formula	symmetry	functional	static dielectric constant κ
LaWN3	R3c	ML-HSE06	72
RaV2NiMoP2O12	P-1	ML-r2SCAN+U and HSE06	10.3
SrTeO4	Pbcn	ML-r²SCAN	8.9
Tm4SrV3O12	P21/m	ML-r2SCAN+U and HSE06	23.3
Zn2SnHfN4	I-4	ML-r²SCAN	12.0
Y8Mg2Al3In3O24	P-1	ML-r2SCAN+U and HSE06	17.1
Cs2Ce2PaS6	C2/m	ML-r2SCAN and r2SCAN+rVV10	11.5
LiScMo2O8	C2/c	ML-r²SCAN	18.2
Zn2In2S5	P63mc	ML-r2SCAN and r2SCAN+rVV10	13.0
Mo3Sb2O12	Pbcn	ML-r²SCAN	11.8
Nd9Sc2Al15WO42	P3	ML-r²SCAN	20.6
BaMgIrO5	C2/c	ML-r2SCAN and HSE06	20.5
Er2Hf2O7	Fd-3m	ML-PBEsol+U	37.0
Mg3Sb2	P2/m	ML-r²SCAN	22.4
PbMoO4	I41/a	ML-r²SCAN	29.5
Tl3YSb2Te6	C2/m	ML-r2SCAN+rVV10	88
MgMn3Te4	P-4m2	ML-r²SCAN	8.1
Bi2Te2S	R-3m	ML-r2SCAN and r2SCAN+rVV10	61.5
BaAs3IrO11	C2	ML-r²SCAN	11.4
Ag2MnCO2F6	C2/m	ML-r²SCAN	6.6
Cs2SrIn2Ni3F16	P-31c	ML-r2SCAN+U and HSE06	6.32
CuIn4Nb5O20	P-1	ML-r2SCAN and HSE06	25.2
SrCd5O6	C2/m	ML-PBE0	20.5
CaGe(PO4)2	C2/c	ML-r²SCAN	8.5